Estimated by a model fitted to DFT

compound, case, method, remark, energy of the -3/-4 transition above the valence band top [eV]
polar orthorhombic HfO2, Nb-on-Hf substitution and an extra Cu atom between lattice sites side by side, estimated HSE06, shallow levels aren't counted, 5.82